Neither calculated nor measured, every value below is a machine-learned model's estimate of what the named method would find. Some random noise has been added.

For corundum-structured Al$_{2}$O$_{3}$(0001) covered first with Al at an areal density of 10.2 nm^-2 and then with Cu(001) (remark: not checked against measurements), we find the estimated DFT (r2SCAN) interfacial work of separation (both surfaces relaxed, impurity retained by the one that binds it more strongly) to be about 0.67 J/m2.
The relaxed work of adhesion obtained with estimated DFT (r2SCAN) for an overlayer of Li(110) on HfC(110) with an amount of B equivalent to 1.05 ML at the buried interface (remark: not checked against measurements) is 1.96 J/m2.
This section concerns the Co(0001)/TiN(110) interface after the addition of 7.9 O atoms per square nanometre (remark: not checked against measurements), whose relaxed separation energy per unit area in estimated DFT (r2SCAN) is 0.8 J/m2.
Estimated r²SCAN+rVV10 puts the work of separation (relaxed separated slabs minus the joined interface, per unit area, with the impurity on its preferred side) for Pd(111) deposited over 4.1 atoms of H per square nanometre on IrO$_{2}$(101) (remark: this method has passed no lab check, and failed one on pairs that react) at about 1.76 J/m2.
Evaluating the relaxed separation energy per unit area for Cu(111) in contact with TiSi-terminated Ti$_{5}$Si$_{3}$(10$\bar{1}$1) across an interface containing Cl impurities at 4.1e14 cm⁻² (remark: this method has passed no lab check, and failed one on pairs that react) with estimated r²SCAN+rVV10 gives about 1.0 J/m2.
Question: For a film of Os(0001) on tetragonal zirconia-structured ZrO$_{2}$(101) with a sheet density of 1.1e15 Si atoms per cm² at the interface (remark: this method failed a lab check: a work of adhesion's change between two substrates), what is the work of separation after relaxation in estimated r²SCAN+rVV10? Answer: 2.05 J/m2.
Estimated r²SCAN+rVV10 relaxed work of separation for Ti-terminated Ti$_{2}$SnC(0001) coated with Sb(0001), with 4.8 atoms/nm² of H at the boundary (remark: this method has passed no lab check, and failed one on pairs that react): 1.57 J/m2.
With exchange and correlation described by estimated r²SCAN+rVV10, the relaxed film-substrate work of separation for Cu(111) on β-gallia-structured Ga$_{2}$O$_{3}$(100) with Si impurities at 7.6e14 cm⁻² between them (remark: this method failed a lab check: a work of adhesion's change between two substrates) is about 0.6 J/m2.
Modelling a film of Ru(0001) on Zr-terminated ZrB$_{2}$(0001) with an amount of H equivalent to 1/4 ML at the interface (remark: this method has passed no lab check, and failed one on pairs that react) with estimated r²SCAN+rVV10, one finds that the film-substrate work of separation (including relaxation, with the impurity remaining on the surface where it is more stable) is 4.4 J/m2.
For a system consisting of the Nb(110)/CaF$_{2}$(111) interface after the addition of B at a dose of 1.1e15 cm^-2 (remark: this method failed a lab check: a work of adhesion's change between two substrates), the estimated r²SCAN+rVV10 relaxed work of separation is about 0.54 J/m2.
We consider an overlayer of Pb(111) on Nb-terminated NbB$_{2}$(0001) with 0.57 ML of Cl at the buried interface (remark: this method has passed no lab check, and failed one on pairs that react), for which the estimated r²SCAN+rVV10 separation energy per unit area (after relaxation, impurity kept on the side that minimizes the energy) is about 0.76 J/m2.
The work of separation after relaxation for Ag(111) on baddeleyite-structured ZrO$_{2}$(111) with 6.1e14 C atoms per square centimetre where the two meet (remark: not checked against measurements), according to estimated DFT (r2SCAN), is 0.1 J/m2.
Estimated DFT (r2SCAN) relaxed work of separation for a layer of Ni(111) on a substrate of RuO$_{2}$(110) with 11.5 atoms/nm² of H sandwiched between them (remark: not checked against measurements): 0.9 J/m2.
Property: relaxed work of separation; system: AgMg(110) on MoB(112) with Si impurities at 1.1e15 cm⁻² between them (remark: not checked against measurements); estimated DFT (r2SCAN) value: 1.32 J/m2.
